Formula	Symmetry	Theory	Predicted band gap volume deformation potential [eV]
BaGeO<sub>2</sub>	#57	ML-r²SCAN	0.51
Ag<sub>2</sub>BeSnS<sub>4</sub>	#82	ML-r²SCAN	-2.02
BaGa<sub>2</sub>Te<sub>4</sub>	#125	ML-r2SCAN+rVV10	1.89
SrTiF<sub>6</sub>	#225	ML-r²SCAN	-2.45
Zn3CrN4	Pmn21	ML-r²SCAN	-0.62
Cr<sub>4</sub>Ti<sub>5</sub>GeO<sub>18</sub>	#1	ML-r2SCAN+U	0.86
CuAcTeSe	#9	ML-r²SCAN	2.16
LiCuAl<sub>2</sub>S<sub>4</sub>	#4	ML-r²SCAN	-4.58